Estimates for ideal, clean interfaces

When Fm-3m Co(100) on Fd-3m CoAl2O4(100) is calculated with estimated r2SCAN+rVV10 (remark: this method failed a lab check: work of separation), the work of separation (WoS) is 2.4 J/m2. We ran estimated r2SCAN+rVV10 on tetragonal YB4(001) on a tetragonal BaS3(001) substrate (remark: this method failed a lab check: work of separation) and found that its work of separation (WoS) is 3.1 J/m2. When Chevrel-phase Mo3Te4(10-11) on a hexagonal close-packed Os(10-11) substrate is calculated with estimated r2SCAN+rVV10, the work of separation (WoS) is 2.2 J/m2. We ran estimated r2SCAN+rVV10 on Cu(111)/Na2O(110) (remark: this method failed a lab check: a work of adhesion's change between two substrates) and found that its interfacial cleavage energy is 1.1 J/m2. We ran estimated r2SCAN+rVV10 on cubic VN(100) on a hexagonal HfB2(11-20) substrate and found that its work of separation (WoS) is 3.1 J/m2. We ran estimated r2SCAN+rVV10 on Pnma Cr3C2(100) on P4/mmm FePt(100) and found that its work of separation (WoS) is 5.8 J/m2. When hexagonal NbN(10-11) on a cubic CdTe(110) substrate is calculated with estimated r2SCAN+rVV10 (remark: this method failed a lab check: work of separation), the work of separation (WoS) is 1.9 J/m2. We ran estimated r2SCAN+rVV10 on cubic GaSb(110) on a tetragonal Ca4As2O(001) substrate and found that its work of separation (WoS) is 0.5 J/m2.